Estimates from a network trained on simulations for possibly hypothetical materials (not first-principles results).

Calculations on Cu2Hf3S8 (No. 12) with ML-r²SCAN yield a ρ_calc of 5.62 g/cm3.